{"formula": "amorphous Y89Ti11 oxynitride with 23% N", "xc": "an ML model of a learned potential", "density (d) [g cm⁻³]": 4.81}
{"formula": "amorphous Si23.5Sr10.1Al3.7O62.7", "xc": "an ML model of a learned potential", "density (d) [g cm⁻³]": 2.95}
{"formula": "amorphous Si58La35Ta7 oxide", "xc": "an ML model of a learned potential", "density (d) [g cm⁻³]": 4.20}
{"formula": "amorphous gallium-germanium-arsenic-selenium-sulfur (16 at.% Ga, 9 at.% Ge, 17 at.% As, 21 at.% Se and 37 at.% S)", "xc": "an ML model of a learned potential", "density (d) [g cm⁻³]": 3.67}
{"formula": "amorphous Si14.7Al11.7Sr7.2Ti4.1O62.3", "xc": "an ML model of a learned potential", "density (d) [g cm⁻³]": 2.97}
{"formula": "amorphous arsenic-selenium-sulfur (28 at.% As, 62 at.% Se and 10 at.% S)", "xc": "an ML model of a learned potential", "density (d) [g cm⁻³]": 4.02}
{"formula": "amorphous Mg21.3Si21.3O44.2N13.2", "xc": "an ML model of a learned potential", "density (d) [g cm⁻³]": 2.76}
{"formula": "amorphous aluminum-germanium-arsenic (16 at.% Al, 22 at.% Ge and 62 at.% As)", "xc": "an ML model of a learned potential", "density (d) [g cm⁻³]": 4.45}
{"formula": "amorphous Si26.8Ba5.4Y3.6O64.3", "xc": "an ML model of a learned potential", "density (d) [g cm⁻³]": 3.01}
{"formula": "amorphous germanium-arsenic-tellurium-selenium (29 at.% Ge, 8 at.% As, 42 at.% Te and 21 at.% Se)", "xc": "an ML model of a learned potential", "density (d) [g cm⁻³]": 4.91}
{"formula": "amorphous Ta18.5Al12.9Sr1.6O67.1", "xc": "an ML model of a learned potential", "density (d) [g cm⁻³]": 5.69}
{"formula": "amorphous gallium-antimony-selenium-sulfur (9 at.% Ga, 7 at.% Sb, 73 at.% Se and 11 at.% S)", "xc": "an ML model of a learned potential", "density (d) [g cm⁻³]": 4.23}